Task: estimate the ML-r2SCAN+U and HSE06 result for AgMnPO$_{4}$ in P$\bar{1}$, No. 2.
Answer: static ε$_{r}$ 10.4